Calculated results with some random noise added

Task: estimate the approximate HSE06 result for the nearest-neighbour pair of a single Sc atom replacing Ga and substitutional Mn on the Ga site in wurtzite GaN (P63mc).
Answer: binding energy (positive if they attract) (Mn_Ga(+1) + Sc_Ga(0) → Mn_Ga–Sc_Ga(+1)) -0.09 eV

Task: estimate the approximate HSE06 result for the Ti_Hf substitutional defect adjacent to Sc on the Hf sublattice in Hf0.5Zr0.5O2 in hafnia's polar orthorhombic form, with Hf and Zr in alternate (001) planes (remark: the host may rearrange around Sc_Hf–Ti_Hf(+1)).
Answer: binding energy (attraction positive) for Sc_Hf(0) + Ti_Hf(+1) → Sc_Hf–Ti_Hf(+1) -0.21 eV

Task: estimate the approximate HSE06 result for a vacancy on the W sublattice with a single Re atom replacing W as its nearest neighbour in bulk 2H-WS2 (remark: the donor level of Re_W is probably too deep).
Answer: association energy for Re_W(+1) + v_W(-2) → Re_W–v_W(-1) 1.16 eV

Task: estimate the approximate HSE06 result for Mg on the Zn sublattice next to the F_O substitutional defect in B4 ZnO.
Answer: binding energy, neutral complex from neutral partners 0.24 eV

Task: estimate the approximate HSE06 result for a complex of one Ti atom in place of a host Hf atom and the O interstitial at nearest-neighbour separation in polar orthorhombic HfO2.
Answer: binding energy in the neutral charge state 0.23 eV

Task: estimate the approximate HSE06 result for the Bi-on-Si substitution next to a vacancy left by a missing Si atom in diamond cubic Si (Fd-3m).
Answer: binding energy of the neutral pair 2.51 eV